Estimated by a model fitted to DFT

Compound & Method & Remark & Work of separation [J/m²] \\
\hline
Ti(0001) on VC(001) (rock salt structure) & ML-estimated r2SCAN+rVV10 & this method has passed no lab check, and failed one on pairs that react & 4.47 \\
hexagonal titanium diboride (0001)/cubic gallium arsenide (111)A junction & ML-estimated r2SCAN+rVV10 & this method failed a lab check: work of separation & 3.37 \\
alumina(01−12) (corundum type) covered by Pt₃Sn(111) & ML-estimated r2SCAN+rVV10 & this method failed a lab check: a work of adhesion's change between two substrates & 1.14 \\
monoclinic Ir₄Si₅(001)/cubic TiTc(100) junction & ML-estimated r2SCAN+rVV10 & - & 5.38 \\
cubic niobium nitride (100)/cubic iron monosilicide (100) junction & ML-estimated r2SCAN+rVV10 & this method failed a lab check: work of separation & 3.58 \\
hexagonal niobium nitride (10-10)/cubic triiron aluminide (100) junction & ML-estimated r2SCAN+rVV10 & - & 4.46 \\
cubic scandium monoselenide (100)/orthorhombic calcium titanate (010) junction & ML-estimated r2SCAN+rVV10 & this method failed a lab check: work of separation & 2.08 \\
cubic lanthanum monotelluride (100)/tetragonal bismuth oxybromide (001) junction & ML-estimated r2SCAN+rVV10 & this method failed a lab check: work of separation & 0.46 \\
monoclinic lutetium niobate (010)/orthorhombic Ag₂BaSnS₄(001) junction & ML-estimated r2SCAN+rVV10 & - & 0.47 \\
tetragonal Ta₅Ge₃(110)/rhombohedral NaInS₂(10-14) junction & ML-estimated r2SCAN+rVV10 & this method failed a lab check: work of separation & 2 \\
orthorhombic lanthanum yttrium oxide (100)/rhombohedral RbLuS₂(10-14) junction & ML-estimated r2SCAN+rVV10 & - & 1.02 \\
tetragonal titanium aluminide (101)/hexagonal Hf₅Al₃N(10-10) junction & ML-estimated r2SCAN+rVV10 & - & 3.12 \\
titanium disilicide (111) (Fddd)/rhombohedral Bi₂Te₂S(0001) junction & ML-estimated r2SCAN+rVV10 & this method failed a lab check: work of separation & 0.42 \\
I-42d CuPN2(100) on R-3m Sr2NI(10-14) & ML-estimated r2SCAN+rVV10 & - & 2.27 \\
cubic zirconium nitride (100)/tetragonal dimolybdenum boride (101) junction & ML-estimated r2SCAN+rVV10 & - & 3.33 \\
orthorhombic AuSn₄(110)/tetragonal Ti₅Si₄(001) junction & ML-estimated r2SCAN+rVV10 & - & 2.5 \\